Formula	Symmetry	Theory	Width of the hyperbolic frequency range [eV]
Pt2ZrSi	Cmcm	ML-r2SCAN	0.000
intermetallic Mg<sub>7</sub>In<sub>4</sub>Sn	P-3m1, #164	ML-r2SCAN	0.000
barium nickel oxide Ba<sub>3</sub>Ni<sub>2</sub>O<sub>7</sub>	I4/mmm, #139	ML-r2SCAN	0.071
Ag12Zn3Sn	P4/mmm	ML-r2SCAN	0.000
orthorhombic Mn₂N₄Y	No. 63	ML-r2SCAN	0.168
intermetallic SrPt<sub>2</sub>Sn<sub>2</sub>	P4/nmm, #129	ML-r2SCAN	0.000
intermetallic InAuTa	P-62m, #189	ML-r2SCAN	0.000
Ta3Zn9Cu3W	C222	ML-r2SCAN	0.000